Predictions of a model fitted to DFT for known or invented materials:

We ran ML-DFT-r2SCAN on Al2V38Si9Mo2Rh3 (space group No. 166) and found that its formation enthalpy is -0.4 eV/atom.

When the MoSi2-type OsAl2 (101)/tetragonal HfO2 (100) interface, coincidence cell 2 is calculated with ML-r2SCAN+rVV10 (remark: this method failed a lab check), the work of separation (WoS) is 2.1 J/m².

We ran ML-HSE06 + spin-orbit coupling on Ge0.96875Sn0.03125/Cd0.9375Hg0.0625S on Ge(001) (remark: this method failed a lab check) and found that its valence band lineup (Ge0.96875Sn0.03125 measured from Cd0.9375Hg0.0625S) is 1.8 eV.

We ran ML-r2SCAN with HSE06 band edges on the interface between YSb and Si (110), with Ag segregation (remark: this method failed a lab check) and found that its φ_Bn is 0.6 eV.

When the (100) surface of AgScTa2O7 (space group P-1) (from the bulk band edges) is calculated with ML-DFT-HSE06, the valence band maximum below the vacuum level is 6.6 eV.

When Nb2IrS (space group No. 194) is calculated with ML-DFT-r2SCAN, the modulus of rigidity (G) is 76 GPa.

We ran ML-DFT-r2SCAN on Ca3Mn3Si12Ni10Ir3 (space group No. 119) and found that its formation enthalpy is -0.7 eV/atom.

We ran ML-r2SCAN+rVV10 with HSE06 band edges on orthorhombic Ta5B6 (010) on top of tetragonal PbClF (001) (remark: this method failed a lab check) and found that its φ_Bn is 1.0 eV.

We ran ML-DFT-r2SCAN on melt-quenched amorphous Ge0.52Al0.48OxNy (N/(N+O) = 0.18) (remark: a learned potential made the glass) and found that its predicted E_g (with band tails) is 3.0 eV.

When InZr2N3 (space group No. 164) is calculated with ML-DFT-r2SCAN, the formation enthalpy is -1.3 eV/atom.

When GeS monolayer in contact with Pb (100) is calculated with ML-r2SCAN+rVV10, the unrelaxed separation energy per unit area is 0.4 J/m².

We ran ML-r2SCAN+rVV10 on Be2SiTe4 (space group No. 82) and found that its formation enthalpy is -0.3 eV/atom.

When the (113) face of HgZnSe2 (space group No. 115) is calculated with ML-r2SCAN+rVV10, the valence band maximum below the vacuum level is 5.7 eV.

We ran ML-DFT-r2SCAN on amorphous In50Ga42Zr8 oxide (remark: a learned potential made the glass) and found that its dielectric constant κ (static) is 15.

When GeS monolayer in contact with Cu (110) is calculated with ML-r2SCAN+rVV10, the unrelaxed separation energy per unit area is 1.7 J/m².

We ran ML-DFT-r2SCAN on the interface between TaNi2Ga and GaAs (110) and found that its interface energy E_int is 1.0 J/m².

We ran ML-DFT-r2SCAN on Sr2Nd2O5 (space group No. 63) and found that its bulk elastic modulus is 104 GPa.

When melt-quenched amorphous W0.54Al0.46O2.31 is calculated with ML-DFT-r2SCAN (remark: a learned potential made the glass), the dielectric constant κ (static) is 8.

We ran ML-DFT-r2SCAN on amorphous Fe64B28La8 (remark: a learned potential made the glass) and found that its material density is 6.9 g/cm3.

We ran ML-DFT-r2SCAN on ThCo4Pb (space group No. 119) and found that its ω_p is 2.6 eV.

When monolayer BiOBr on Ti3C2Cl2 is calculated with ML-r2SCAN+rVV10 with HSE06 band edges (remark: this method failed a lab check), the φ_Bn is -0.2 eV.

We ran ML-DFT-r2SCAN on amorphous Ti44B29P27 (remark: a learned potential made the glass) and found that its material density is 4.4 g/cm3.

When Zr3Ta3Al2Cu2W20 (space group F-43m) is calculated with ML-DFT-r2SCAN, the ω_p is 3.3 eV.

When Mn2V9Te2S16 (space group No. 164) is calculated with ML-DFT-PBEsol, the bulk resistivity at room temperature is 176 μΩ·cm.